{"compound": "LaH₁₁C₁₄N₂O₁₁", "space_group": "P1̄", "method": "ML-r²SCAN+rVV10", "electron DOS effective mass [m0]": 7.3}